Rough figures, taken from calculations and perturbed at random

When Y on the Hf sublattice paired with La substituting for Hf at nearest-neighbour distance in Hf0.5Zr0.5O2 in hafnia's polar orthorhombic form, with Hf and Zr in alternate (001) planes is calculated with approximate HSE06 (remark: the host may rearrange around La_Hf–Y_Hf(+2); the host may rearrange around La_Hf–Y_Hf(+1)), the depth of the +2/+1 level below the CBM is 5.29 eV.

We ran approximate HSE06 on substitutional Ge on the C site adjacent to S substituting for C in C (Fd-3m) and found that its ε(+2/+1) measured down from the conduction band edge is 3.19 eV.

We ran approximate HSE06 on a H_i interstitial in zinc-blende GaAs (F-43m) and found that its transition level below conduction band (+1/-1) is 0.11 eV.

When F on O's site next to a vacancy of O in cubic Sc2O3 (Ia-3) is calculated with approximate HSE06, the transition level below conduction band (-1/-3) is -0.04 eV.

We ran approximate HSE06 on a cadmium atom occupying an aluminum site in wurtzite AlN and found that its transition level below conduction band (0/-1) is 4.76 eV.

When a nearest-neighbor pair of an O vacancy and a Hf_Al substitution in alpha-Al2O3 is calculated with approximate HSE06, the charge transition level (0/-1) below the conduction band minimum is 1.93 eV.

We ran approximate HSE06 on the first-neighbour pair formed by N occupying one O site and Ga occupying one Mg site in rock-salt MgO and found that its transition level below conduction band (+2/+1) is 6.08 eV.

When one C atom in place of a host O atom and Sn occupying one Ga site on neighbouring sites in β-Ga2O3 is calculated with approximate HSE06 (remark: C_O–Sn_Ga(+5) may not be converged), the distance of the +5/+1 level below the conduction band is 1.86 eV.